Surrogate-model predictions

Within ML-estimated HSE06, Te at an O site beside Sr replacing a Hf atom in monoclinic HfO2 is found to have an energy lowering upon pairing, Sr_Hf(-2) + Te_O(+2) → Sr_Hf–Te_O(0) of 1.94 eV.